Neural-network predictions for materials that may not exist (not simulated directly)

Ta3Ti2Mn8Si2Ge [P-3m1] by ML-r2SCAN → d ln M/d ln V 4.0
Mn1 Se4 V2 [Cm, #8] by ML-r2SCAN → d ln M/d ln V 0.4
Al4 Ca2 Ge6 Mn1 Ni7 [Cm, #8] by ML-r2SCAN → d ln M/d ln V 0.7
Cu1 Mo1 O6 Sb1 [P4$_{2}$nm, #102] by ML-r2SCAN+U → d ln M/d ln V 0.2
Co1 Fe1 La6 Sn2 [I4mm, #107] by ML-r2SCAN → d ln M/d ln V 4.3
Ir5 Ni5 Rh5 Ta2 V3 [P4/mmm, #123] by ML-r2SCAN → d ln M/d ln V 7.1
B1 H5 N1 O9 P2 V1 [P2$_{1}$/c, #14] by ML-r2SCAN+U → d ln M/d ln V 0.0
Mn3Co [Pmmn] by ML-r2SCAN → d ln M/d ln V 0.7